## Ba2Pt3O8 (C2/m)
ML-PBEsol results
formation enthalpy: -1.3 eV per atom

## cubic B1 Sb1 Sc3 (Pm-3m), neutral V_Sc, scandium-rich environment
ML-r2SCAN results
defect formation energy: 1.8 eV

## Os3Be on amorphous SiO2
ML-r2SCAN results
remark: a learned potential made the glass
work of adhesion W_ad for rigid separation: 1.4 J/m²

## cubic Ag2 Ti1 V1 (Fm-3m), (110) slab
ML-r2SCAN results
workfunction: 4.3 eV

## amorphous Si42Mn26Zr24Mg8 oxide
ML-r2SCAN+rVV10 results
remark: a learned potential made the glass
ΔE_form: -2.9 eV per atom

## Ba(110) on Li3PO4(010) (lithiophosphate structure)
ML-r2SCAN+rVV10 with HSE06 band edges results
Schottky barrier height for electrons: 2.2 eV

## tetragonal Pt1 Te4 (P4/nbm), (100) slab
ML-r2SCAN results
workfunction: 4.8 eV

## BiOI monolayer in contact with NiSi2(111)
ML-r2SCAN+rVV10 results
work of adhesion W_adh for rigid separation: 0.3 J/m²